Surrogate-model predictions

P-3m1 ZrTe2(0001) on P4/mbm Nb3B2(100)
functional: ML-r2SCAN+rVV10
interface separation energy: 1.74 J m⁻²

P6422 TaSi2(10-11) on I4/mmm TiAl3(101)
functional: ML-r2SCAN+rVV10
interface separation energy: 3.25 J m⁻²

NiAl(110) on TiSi2(001) (C49 structure)
functional: ML-r2SCAN+rVV10
remark: this method has passed no lab check, and failed one on pairs that react
work of interfacial separation per unit area: 2.85 J m⁻²

hexagonal Nb₂GaC(101̄0) grown on orthorhombic Ni₂Ge(101)
functional: ML-r2SCAN+rVV10
interface separation energy: 2.55 J m⁻²

tetragonal CaMoO₄(001) grown on cubic La₂Sn₂O₇(100)
functional: ML-r2SCAN+rVV10
interface separation energy: 0.84 J m⁻²

hexagonal LiO(101̄2) grown on orthorhombic RuSb₂(110)
functional: ML-r2SCAN+rVV10
interface separation energy: 1.04 J m⁻²

cubic Au(100) grown on cubic Fe₃Al(110)
functional: ML-r2SCAN+rVV10
interface separation energy: 3.61 J m⁻²

hexagonal ZrB₂(101̄1) grown on tetragonal Nb₃Si₂(111)
functional: ML-r2SCAN+rVV10
interface separation energy: 3.81 J m⁻²

cubic MgAu(110) grown on tetragonal Rb₂CaH₄(001)
functional: ML-r2SCAN+rVV10
remark: this method failed a lab check: work of separation
interface separation energy: 0.42 J m⁻²

Fm-3m PbSe(111) on F-43m AlSb(111)A
functional: ML-r2SCAN+rVV10
interface separation energy: 1.05 J m⁻²

P-421c Pd4Se(001) on Fm-3m Co(100)
functional: ML-r2SCAN+rVV10
interface separation energy: 3.38 J m⁻²

cubic Fe₃Si(111) grown on cubic FeCo(110)
functional: ML-r2SCAN+rVV10
interface separation energy: 4.17 J m⁻²

cubic SrTl(110) grown on hexagonal YB₂(112̄0)
functional: ML-r2SCAN+rVV10
interface separation energy: 2.1 J m⁻²

orthorhombic FeAl₆(001) grown on cubic YMg(110)
functional: ML-r2SCAN+rVV10
interface separation energy: 2.37 J m⁻²

cubic Mo₃Ga(110) grown on orthorhombic Sr₃GeO(100)
functional: ML-r2SCAN+rVV10
remark: this method failed a lab check: work of separation
interface separation energy: 2.28 J m⁻²

cubic KMgF₃(110) grown on tetragonal ZnGeP₂(101)
functional: ML-r2SCAN+rVV10
interface separation energy: 0.54 J m⁻²

monoclinic Pd₅B₂(100) grown on tetragonal SnO₂(101)
functional: ML-r2SCAN+rVV10
remark: this method failed a lab check: work of separation
interface separation energy: 3.11 J m⁻²

I-42m Cu2CdGeSe4(001) on P-4m2 Si3Ge(110) [diamond structure (100)]
functional: ML-r2SCAN+rVV10
interface separation energy: 1.62 J m⁻²

cubic Ar(100) grown on orthorhombic CdP₂(010)
functional: ML-r2SCAN+rVV10
interface separation energy: 0.17 J m⁻²

tetragonal In(101) grown on cubic Rh(100)
functional: ML-r2SCAN+rVV10
interface separation energy: 3.55 J m⁻²

cubic Cu(100) grown on rhombohedral InF₃(112̄0)
functional: ML-r2SCAN+rVV10
remark: this method failed a lab check: work of separation
interface separation energy: 1.37 J m⁻²

tetragonal Hf₂Si(101) grown on tetragonal Mo₃B₂(110)
functional: ML-r2SCAN+rVV10
interface separation energy: 5.08 J m⁻²

monoclinic Nb₂Se₃(101̄) grown on cubic ScNi₂(111)
functional: ML-r2SCAN+rVV10
interface separation energy: 1.84 J m⁻²

cubic Au(111) grown on hexagonal K₃As(0001)
functional: ML-r2SCAN+rVV10
remark: this method failed a lab check: work of separation
interface separation energy: 0.83 J m⁻²